Properties predicted by machine learning for known or invented materials (not calculations).

ML-r2SCAN+rVV10 run on C6H8Mn3O10As2 in P21/c, #14 finished: formation energy = -0.98 eV per atom